Calculated results with some random noise added

approximate HSE06 hybrid DFT predicts that a V(Hf)-Zr(Hf) pair in o-hafnium oxide (space group #29) (remark: Zr_Hf–v_Hf(-4) may not be converged; Zr_Hf–v_Hf can rearrange into a lower defect) has a transition level (2−/4−) below Ec of 4.46 eV.